Calculated results with some random noise added

approximate HSE06 run on 4H-SiC (P63mc), Al on Si's site next to F on C's site finished: neutral-state association energy = 3.91 eV
approximate HSE06 run on monoclinic HfO2, Ca_Hf substitutional defect as a nearest neighbour of a single Si atom replacing Hf (remark: the host may rearrange around Ca_Hf–Si_Hf(+1); a lower state of Ca_Hf–Si_Hf(+1) may be missing; the host may rearrange around Ca_Hf(0)) finished: binding energy of the complex formed via Ca_Hf(0) + Si_Hf(+1) → Ca_Hf–Si_Hf(+1) = 1.47 eV
approximate HSE06 run on wurtzite GaN (P63mc), nearest-neighbour configuration of P on the N sublattice and S on the N sublattice finished: complex binding energy with E_F at mid-gap = -0.28 eV
approximate HSE06 run on HfZrO4 (Pc), nearest-neighbour pair of the Sc_Hf substitutional defect and N on the O sublattice, an ordered alloy finished: binding energy (positive if they attract) (N_O(-1) + Sc_Hf(-1) → N_O–Sc_Hf(-2)) = -0.09 eV
approximate HSE06 run on silicon, O at an interstitial site as a nearest neighbour of Bi on the Si sublattice finished: binding energy in the neutral charge state = 0.13 eV
approximate HSE06 run on monoclinic ZrO2, nearest-neighbor pair of Ta substituting for Zr and La substituting for Zr finished: charge-neutral pair binding energy = 4.07 eV
approximate HSE06 run on α-quartz SiO2, Cu interstitial beside C at a Si site (remark: the host may rearrange around C_Si–Cu_i(-1); C_Si–Cu_i can rearrange into a lower defect; the host may rearrange around Cu_i(-1)) finished: reaction energy gain for C_Si(0) + Cu_i(-1) → C_Si–Cu_i(-1) = 1.69 eV
approximate HSE06 run on monoclinic Ga2O3, Li substituting for Ga next to an extra, interstitial H atom finished: binding energy (positive if they attract) (between neutral defects) = 3.56 eV